Regarding Ba$_{0.85}$Ca$_{0.15}$ZrN$_{2}$ (barium calcium zirconium nitride) (space group P4/nmm, no. 129), its ML-estimated bandgap is 2.52 electron volts.
Exercise 4. Use the fact that the ML-estimated T_m of MgZrAg$_{2}$S$_{4}$ (magnesium zirconium silver sulfide) is 1343 kelvins.
Typical value at room temperature, ML-estimated Debye temperature of Li2SiPd3: 240 K
> what's the room-temperature ML-estimated band gap of P2In4O11?
4.3 eV